Rough figures, taken from calculations and perturbed at random

The V_C defect in zinc blende carborundum was studied in approximate HSE06 hybrid DFT, where its (+1/0) thermodynamic transition level above the valence band edge equals 1.56 eV.

Within approximate HSE06 hybrid DFT, migration of the Hf interstitial in wurtzite gallium mononitride (P63mc, #186) (+2 charge state) (remark: In r2SCAN a form with the displaced host atom further from the guest, or the host further rearranged, lies up to 0.1 eV below the lowest compact form) is found to have an E_mig within the (0 0 1) plane of 1.98 eV.

The (Ga_Hf + N_O) complex in hafnium zirconate (Pc, #7) (ordered alloy phase) was studied in approximate HSE06 hybrid DFT, where its (+2/+1) thermodynamic transition level above the valence band edge equals 2.73 eV.

The (C_O + N_O) complex in monoclinic gallium sesquioxide was studied in approximate HSE06 hybrid DFT, where its binding energy of the complex for C_O^+3 + N_O^0 -> (C_O-N_O)^+3 (positive = bound) equals 2.99 eV.

P on Si's site next to Sb on Si's site in diamond cubic Si (Fd-3m) was studied in approximate HSE06 hybrid DFT, where its binding energy of the complex for P_Si^+1 + Sb_Si^+1 -> (P_Si-Sb_Si)^+2 (positive = bound) equals -0.65 eV.

Within approximate HSE06 hybrid DFT, migration of the Al interstitial in wurtzite zinc monoxide (P63mc, #186) (+3 charge state) (remark: In r2SCAN a form with the displaced host atom further from the guest, or the host further rearranged, lies up to 0.3 eV below the lowest compact form) is found to have an E_mig within the (0 0 1) plane of 1.88 eV.

Migration of the Cl interstitial in zinc blende aluminium arsenide (F-43m, #216) (-1 charge state) was studied in approximate r2SCAN meta-GGA (remark: r2SCAN's barrier changed by -0.40 eV from the smaller supercell to the larger, so it may not be converged in the cell's size), where its migration energy (E_m) for three-dimensional transport equals 1.23 eV.

Within approximate HSE06 hybrid DFT, the (La_Hf + La_Hf) complex in hafnon (hafnium(IV) silicate) is found to have a binding energy of the complex for Fermi energy at the conduction band edge (positive = bound) of -0.39 eV.

The (V_O + H_i) complex in quartz-type germanium(IV) oxide was studied in approximate HSE06 hybrid DFT (remark: v_O–H_i(+3) may not be converged), where its binding energy of the complex for V_O^+2 + H_i^+1 -> (V_O-H_i)^+3 (positive = bound) equals -0.67 eV.

Within approximate r2SCAN meta-GGA, migration of the F interstitial in zinc blende cadmium(II) telluride (F-43m, #216) (-1 charge state) is found to have a migration energy (E_m) for three-dimensional transport of 0.88 eV.

Within approximate HSE06 hybrid DFT, Zr on Si's site next to interstitial Na in α-quartz SiO2 (P3221) is found to have a binding energy of the complex for Zr_Si^0 + Na_i^+1 -> (Zr_Si-Na_i)^+1 (positive = bound) of 0.2 eV.

The (N_O + N_O) complex in rutile tin(IV) oxide (P42/mnm, #136) was studied in approximate HSE06 hybrid DFT, where its (+2/0) thermodynamic transition level below the conduction band edge equals 1.1 eV.